| Formula | Symmetry | Case | Method | E_vac − E_VBM [eV] |
|---|---|---|---|---|
| HfTa2Fe2CuInSb2(010) slab | Imm2 | - | ML-r2SCAN | 4.15 |
| Gd8BiCo7O24(02-3) slab | P-1 | - | ML-r2SCAN | 5.33 |
| Ag2CrCS2F6(001) slab | P-1 | - | ML-r2SCAN | 5.94 |
| Na4MgO3(1-10) slab | P-1 | - | ML-r2SCAN+rVV10 | 3.19 |
| Rb3TlPu2Se6(001) slab | C2/m | - | ML-r2SCAN+rVV10 | 3.22 |
| Sr4TeS3(11-20) slab | R3m | - | ML-r2SCAN+rVV10 | 4.46 |
| SnHfS4(001) slab | P2/m | - | ML-r2SCAN+rVV10 | 6.72 |
| AgZnInS3 | Cm | (010) surface | ML-r2SCAN | 5.98 |